A machine-learned model estimated all of the following values to approximate the stated functional; they are not calculations or measurements. Some random noise has been added.

At the ML-r2SCAN+rVV10 level, the relaxed separation work (lower of the values for leaving the impurity on the film or on the substrate) for Re (0001)/MoO2 (-101) with N at a coverage of 1/4 ML between film and substrate (remark: this method has passed no lab check, and failed one on pairs that react) is about 2.05 J/m².
In this work, the film-substrate work of separation (including relaxation, with the impurity remaining on the surface where it is more stable) for Ir (001) bonded to Pd2Si (0001) with 8.3 atoms of C per square nanometre in between (remark: not checked against measurements) at the ML-r2SCAN level is 1.67 J/m².
For reference, the ML-r2SCAN work of separation for Cr (110) on Zr-terminated Zr2SnC (0001) with 1/4 ML of Si where the two meet (remark: not checked against measurements) is about 3.47 J/m².
We consider Mo (110) deposited over 12.2 C atoms per square nanometre on tetragonal zirconia-type ZrO2 (001) (remark: not checked against measurements), for which the ML-r2SCAN relaxed film-substrate work of separation is 0.2 J/m².
For a system consisting of the W (110)-on-Mo-terminated Mo2B (001) interface carrying S at 6.5 atoms per nm² (remark: this method has passed no lab check, and failed one on pairs that react), the ML-r2SCAN+rVV10 relaxed interfacial work of separation is about 1.9 J/m².
Note that the ML-r2SCAN relaxed separation work (lower of the values for leaving the impurity on the film or on the substrate) for In (101) deposited over 5.1 Cl atoms per square nanometre on Sr-terminated SrMoO3 (001) (remark: not checked against measurements) is 0.1 J/m².
The ML-r2SCAN+rVV10 relaxed work of separation (impurity left on the energetically preferred surface) for Rh (111) deposited over 9.5 atoms of Cl per square nanometre on β-gallia-type Ga2O3 (100) (remark: this method failed a lab check: a work of adhesion's change between two substrates) is about 0.32 J/m².
Question: For the Rh (001)/ZrSiO4 (101) interface with a sheet density of 1.3e15 Ti atoms per cm² (remark: this method failed a lab check: a work of adhesion's change between two substrates), what is the relaxed work of separation (cost per unit area of detaching the film, with the impurity on the more favourable face) in ML-r2SCAN+rVV10? Answer: 2.58 J/m².
For Cr (110) bonded to rock salt-type TaN (001) with an amount of C equivalent to 0.20 ML in between (remark: this method has passed no lab check, and failed one on pairs that react), the relaxed film-substrate work of separation expected from ML-r2SCAN+rVV10 is 3.3 J/m².
[ML-r2SCAN+rVV10] The work of separation (relaxed, with the impurity staying on whichever surface gives the lower energy) for a film of W (110) on IrO2 (100) with 2/3 ML of H at the interface (remark: this method has passed no lab check, and failed one on pairs that react) is about 3.8 J/m².
Question: For Cu3Au (111) in contact with IrO2 (110) across an interface containing F at an areal density of 8.3 nm^-2 (remark: not checked against measurements), what is the relaxed interfacial work of separation in ML-r2SCAN? Answer: 0.9 J/m².
